Compound	Space group	System	Method	Remark	Result
(NO2)8Cd(RhF6)7F6	Cmmm	-	ML-DD-r²SCANH with spin-orbit coupling	-	estimated band gap Eg 2.85 eV
amorphous Al56Hf37Zr7 oxide	-	-	ML-r²SCAN+rVV10	a learned potential made the glass	formation energy E_f -3.46 eV atom⁻¹
Li2O11Ta4	#167	neutral Ta vacancy (V(Ta)), Ta-rich	ML-r2SCAN meta-GGA	-	formation energy 15.44 eV
AlCd2NaS4	#121	-	ML-r2SCAN meta-GGA	-	formation energy per atom -1.09 eV atom⁻¹
Ta(110) coating on RuO2(100)	-	-	ML-r²SCAN+rVV10	this method failed a lab check	work of separation 5.53 J m-2
FeMnO6Ti2	#14	-	ML-r²SCAN+U and PBEsol+U	-	clamped-ion dielectric permittivity ε(∞) 6.66
C18H38FeN14Ni	#2	-	ML-r²SCAN+rVV10	without LO-TO splitting	highest Γ-point phonon frequency 3408 cm⁻¹
GeOsZr2	#123	-	ML-r2SCAN meta-GGA	-	formation energy per atom -0.53 eV atom⁻¹